the a-SiO₂/a-HfO₂ heterostructure with a ternary oxide interlayer of 75 cation% Po and 25 cation% Na was studied in ML-r²SCAN (remark: a learned potential made the glass; this method failed a lab check; the HfO2 is largely crystalline), where its threshold voltage shift ΔVth equals -1.040 V.

the a-SiO₂/a-HfO₂ heterostructure with a ternary oxide interlayer of 50 cation% V and 50 cation% Sr was studied in ML-r²SCAN (remark: a learned potential made the glass; this method failed a lab check; the HfO2 is largely crystalline), where its threshold voltage shift ΔVth equals -0.637 V.

the a-SiO₂/a-HfO₂ heterostructure with a ternary oxide interlayer of 75 cation% Ca and 25 cation% Rb was studied in ML-r²SCAN (remark: a learned potential made the glass; this method failed a lab check; the HfO2 is largely crystalline), where its threshold voltage shift ΔVth equals -1.215 V.

Within ML-r²SCAN, the a-SiO₂/a-HfO₂ heterostructure with a ternary oxide interlayer of 50 cation% Dy and 50 cation% Ge (remark: a learned potential made the glass; this method failed a lab check; the HfO2 is largely crystalline) is found to have a threshold voltage shift ΔVth of -0.199 V.

Within ML-r²SCAN, the a-SiO₂/a-HfO₂ heterostructure with a ternary oxide interlayer of 50 cation% Ta and 50 cation% Zr (remark: a learned potential made the glass; this method failed a lab check; the HfO2 is largely crystalline) is found to have a threshold voltage shift ΔVth of -0.115 V.

Within ML-r²SCAN, the a-SiO₂/a-HfO₂ heterostructure with a ternary oxide interlayer of 50 cation% La and 50 cation% P (remark: a learned potential made the glass; this method failed a lab check; the HfO2 is largely crystalline) is found to have a threshold voltage shift ΔVth of -0.490 V.

Within ML-r²SCAN, amorphous SiO2/HfO2 with an oxide layer of 75% Sc and 25% Sn (remark: a learned potential made the glass; this method failed a lab check; the HfO2 is largely crystalline) is found to have a threshold voltage shift ΔVth of -0.148 V.

Within ML-r²SCAN, an amorphous SiO₂/HfO₂ stack with an oxide layer whose cations are 50% radium and 50% vanadium at a combined areal density of 3.6×10¹⁴ cm⁻² (remark: a learned potential made the glass; this method failed a lab check; the HfO2 is largely crystalline) is found to have a threshold voltage shift ΔVth of -0.764 V.

Within ML-r²SCAN, amorphous SiO2/HfO2 with an oxide layer of 50% Eu and 50% Rb (remark: a learned potential made the glass; this method failed a lab check; the HfO2 is largely crystalline) is found to have a threshold voltage shift ΔVth of -1.302 V.

amorphous SiO2/HfO2 with an oxide layer of 75% Ce and 25% Ga was studied in ML-r²SCAN (remark: a learned potential made the glass; this method failed a lab check; the HfO2 is largely crystalline), where its threshold voltage shift ΔVth equals -0.407 V.

Within ML-r²SCAN, the a-SiO₂/a-HfO₂ heterostructure with a ternary oxide interlayer of 75 cation% Pm and 25 cation% B (remark: a learned potential made the glass; this method failed a lab check; the HfO2 is largely crystalline) is found to have a threshold voltage shift ΔVth of -0.450 V.

Within ML-r²SCAN, the a-SiO₂/a-HfO₂ heterostructure with a ternary oxide interlayer of 75 cation% Ac and 25 cation% Sc (remark: a learned potential made the glass; this method failed a lab check; the HfO2 is largely crystalline) is found to have a threshold voltage shift ΔVth of -0.518 V.

Within ML-r²SCAN, amorphous SiO2/HfO2 with an oxide layer of Ge, at 3.6×10¹⁴ cations/cm² (remark: a learned potential made the glass; this method failed a lab check; the HfO2 is largely crystalline) is found to have a threshold voltage shift ΔVth of -0.060 V.

amorphous SiO2/HfO2 with an oxide layer of 50% Ra and 50% Na was studied in ML-r²SCAN (remark: a learned potential made the glass; this method failed a lab check; the HfO2 is largely crystalline), where its threshold voltage shift ΔVth equals -1.490 V.

the a-SiO₂/a-HfO₂ heterostructure with a ternary oxide interlayer of 50 cation% B and 50 cation% Lu was studied in ML-r²SCAN (remark: a learned potential made the glass; this method failed a lab check; the HfO2 is largely crystalline), where its threshold voltage shift ΔVth equals -0.186 V.

the a-SiO₂/a-HfO₂ heterostructure with a ternary oxide interlayer of 75 cation% Ca and 25 cation% Ta was studied in ML-r²SCAN (remark: a learned potential made the glass; this method failed a lab check; the HfO2 is largely crystalline), where its threshold voltage shift ΔVth equals -0.703 V.

the a-SiO₂/a-HfO₂ heterostructure with a ternary oxide interlayer of 50 cation% Po and 50 cation% Tl was studied in ML-r²SCAN (remark: a learned potential made the glass; this method failed a lab check; the HfO2 is largely crystalline), where its threshold voltage shift ΔVth equals -1.038 V.

Within ML-r²SCAN, an amorphous SiO₂/HfO₂ stack with an oxide layer whose cations are 50% lutetium and 50% zirconium at a combined areal density of 10.9×10¹⁴ cm⁻² (remark: a learned potential made the glass; this method failed a lab check; the HfO2 is largely crystalline) is found to have a threshold voltage shift ΔVth of -0.143 V.

the a-SiO₂/a-HfO₂ heterostructure with a ternary oxide interlayer of 50 cation% C and 50 cation% Ti was studied in ML-r²SCAN (remark: a learned potential made the glass; this method failed a lab check; the HfO2 is largely crystalline), where its threshold voltage shift ΔVth equals -0.274 V.

Within ML-r²SCAN, the a-SiO₂/a-HfO₂ heterostructure with a ternary oxide interlayer of 50 cation% Ce and 50 cation% Yb (remark: a learned potential made the glass; this method failed a lab check; the HfO2 is largely crystalline) is found to have a threshold voltage shift ΔVth of -0.345 V.

Within ML-r²SCAN, the a-SiO₂/a-HfO₂ heterostructure with a ternary oxide interlayer of 50 cation% Ga and 50 cation% Tc (remark: a learned potential made the glass; this method failed a lab check; the HfO2 is largely crystalline) is found to have a threshold voltage shift ΔVth of -0.064 V.

amorphous SiO2/HfO2 with an oxide layer of 50% Sr and 50% Y was studied in ML-r²SCAN (remark: a learned potential made the glass; this method failed a lab check; the HfO2 is largely crystalline), where its threshold voltage shift ΔVth equals -0.839 V.

amorphous SiO2/HfO2 with an oxide layer of Tb, at 10.9×10¹⁴ cations/cm² was studied in ML-r²SCAN (remark: a learned potential made the glass; this method failed a lab check; the HfO2 is largely crystalline), where its threshold voltage shift ΔVth equals -0.410 V.

Within ML-r²SCAN, the a-SiO₂/a-HfO₂ heterostructure with a ternary oxide interlayer of 50 cation% La and 50 cation% Pm (remark: a learned potential made the glass; this method failed a lab check; the HfO2 is largely crystalline) is found to have a threshold voltage shift ΔVth of -0.608 V.